Within ML-DFT-r2SCAN, rhombohedral Sc4Zn15Pd15Au4 in R3m is found to have a modulus of rigidity of 36.2 GPa.
Within ML-DFT-r2SCAN, a neutral Se vacancy in V4W3Se12 in Pmm2 (Se-rich) is found to have a ΔEf of 2.80 eV.
Within ML-DFT-r2SCAN, the (112) surface of ZrGa2SnC in P4/nmm is found to have an E_vac − EF of 4.11 eV.
amorphous SnO2-In2O3-ZrO2 (molar ratio 80.6:7.5:11.8) was studied in ML-r2SCAN+rVV10 (remark: a learned potential made the glass), where its formation energy per atom equals -1.96 eV/atom.
amorphous Sc0.6Ba0.4O0.79N0.34 on 4H-SiC was studied in ML-r2SCAN with hybrid band edges (remark: a learned potential made the glass; this method failed a lab check), where its ΔEc (Sc0.6Ba0.4O0.79N0.34 minus 4H-SiC) equals 0.00 eV.
Within ML-RPBE, the (10-11) face of trigonal Na6FeNi9Ge14 in P-31c is found to have a RPBE adsorption energy of N of 0.58 eV.
O vacancy in Na2ZrO3 in C2/c was studied in ML-DD-RSH-CAM (remark: further charges may be stable), where its charge-state transition level (+1/0) referenced to the VBM equals 5.44 eV.
orthorhombic Sc6Zn2Al in Cmmm was studied in ML-DFT-r2SCAN, where its plasma frequency equals 2.06 eV.